Surrogate-model predictions

SiC (space group P63mc), Co hopping between interstitial positions, 4H, charge state +2 by ML-predicted r2SCAN meta-GGA -> migration barrier 2.32 eV
ZrO2 (space group P42/nmc), Co hopping between interstitial positions, tetragonal, charge state +1 by estimated HSE06 hybrid DFT -> migration barrier 2 eV